| crystal | symmetry | functional | energy spacing of the two uppermost valence bands [eV] |
|---|---|---|---|
| C8H8N2Br2 | #12 | ML-r²SCAN+rVV10 | 0.012 |